At the ML-DFT-r2SCAN level, AlGa₅Tl (space group No. 123) shows a visible transmittance T_vis at a film thickness of 10 nm of 10.2 %.

At the ML-DFT-r2SCAN level, NbVB (space group C2/m) shows a visible transmittance T_vis at a film thickness of 10 nm of 19.2 %.

According to ML-DFT-r2SCAN, Ni2In5 (space group C2/m) has a visible transmittance T_vis at a film thickness of 10 nm of 17.1 %.

According to ML-DFT-r2SCAN, Al₂Ni₉W (space group No. 63) has a visible transmittance T_vis at a film thickness of 10 nm of 14.8 %.

At the ML-DFT-r2SCAN level, Fe₂Ge₂LaSc (space group No. 164) shows a visible transmittance T_vis at a film thickness of 10 nm of 30.2 %.

According to ML-DFT-r2SCAN, Ca₂Rh₂Sn (space group No. 71) has a visible transmittance T_vis at a film thickness of 10 nm of 33.3 %.

According to ML-DFT-r2SCAN, Ca₉GaGe₉In₂ (space group No. 164) has a visible transmittance T_vis at a film thickness of 10 nm of 24.5 %.

At the ML-DFT-r2SCAN level, AuCaMg (space group No. 216) shows a visible transmittance T_vis at a film thickness of 10 nm of 39.7 %.

According to ML-DFT-r2SCAN, C₃CrHo₃ (space group No. 63) has a visible transmittance T_vis at a film thickness of 10 nm of 32.8 %.

According to ML-r2SCAN+rVV10, BiLa₅Sb₄ (space group No. 166) has a visible transmittance T_vis at a film thickness of 10 nm of 38.0 %.

According to ML-DFT-r2SCAN, AlInTi₆ (space group No. 123) has a visible transmittance T_vis at a film thickness of 10 nm of 22.1 %.

At the ML-r2SCAN+rVV10 level, InSb₂Se₃ (space group No. 164) shows a visible transmittance T_vis at a film thickness of 10 nm of 21.8 %.

According to ML-DFT-r2SCAN, Hf₃MgN₄ (space group No. 174) has a visible transmittance T_vis at a film thickness of 10 nm of 62.5 %.

According to ML-DFT-r2SCAN, Mn3Co3Si2 (space group Pmmm) has a visible transmittance T_vis at a film thickness of 10 nm of 21.0 %.

At the ML-DFT-r2SCAN level, AlAs₅Cd₃La₅ (space group No. 38) shows a visible transmittance T_vis at a film thickness of 10 nm of 33.3 %.

According to ML-DFT-r2SCAN, Al₄Bi₂IrZn₃ (space group No. 115) has a visible transmittance T_vis at a film thickness of 10 nm of 16.9 %.

At the ML-DFT-r2SCAN level, U2Co2Sc (space group P4/mbm) shows a visible transmittance T_vis at a film thickness of 10 nm of 15.3 %.

According to ML-DFT-r2SCAN, Co₂MnV (space group No. 216) has a visible transmittance T_vis at a film thickness of 10 nm of 12.3 %.

According to ML-DFT-r2SCAN, Ag₆Ca₃Cu₂Mo₂Sc₄ (space group No. 71) has a visible transmittance T_vis at a film thickness of 10 nm of 28.8 %.

At the ML-r2SCAN+rVV10 level, Sc3TeSeS2 (space group P63mc) shows a visible transmittance T_vis at a film thickness of 10 nm of 62.3 %.

According to ML-DFT-r2SCAN, La₄Pd₃Rh (space group No. 25) has a visible transmittance T_vis at a film thickness of 10 nm of 26.5 %.

According to ML-DFT-r2SCAN, Zn9InNi4Rh2 (space group P4/mmm) has a visible transmittance T_vis at a film thickness of 10 nm of 31.5 %.

According to ML-DFT-r2SCAN, La2AlGe6 (space group F-43m) has a visible transmittance T_vis at a film thickness of 10 nm of 18.8 %.

According to ML-DFT-r2SCAN, Al₃Ca₂CoPt₄ (space group No. 215) has a visible transmittance T_vis at a film thickness of 10 nm of 27.5 %.

At the ML-DFT-r2SCAN level, Co₂NiSn₃ (space group No. 65) shows a visible transmittance T_vis at a film thickness of 10 nm of 31.9 %.

At the ML-DFT-r2SCAN level, InCu3Ru4O12 (space group Im-3) shows a visible transmittance T_vis at a film thickness of 10 nm of 55.4 %.

At the ML-DFT-r2SCAN level, Cu₂Th (space group No. 166) shows a visible transmittance T_vis at a film thickness of 10 nm of 22.8 %.

According to ML-DFT-r2SCAN, Ac₄Al₂AuRhRu₂ (space group No. 38) has a visible transmittance T_vis at a film thickness of 10 nm of 23.4 %.

At the ML-DFT-r2SCAN level, SrGe4Si2 (space group I4/mcm) shows a visible transmittance T_vis at a film thickness of 10 nm of 18.3 %.

At the ML-DFT-r2SCAN level, Mn₄PtSr₃TbTl₅ (space group No. 216) shows a visible transmittance T_vis at a film thickness of 10 nm of 28.5 %.

At the ML-DFT-r2SCAN level, Ga₂NiSrZn (space group No. 44) shows a visible transmittance T_vis at a film thickness of 10 nm of 26.7 %.

At the ML-DFT-r2SCAN level, Ca₂HRh₂ (space group No. 25) shows a visible transmittance T_vis at a film thickness of 10 nm of 33.8 %.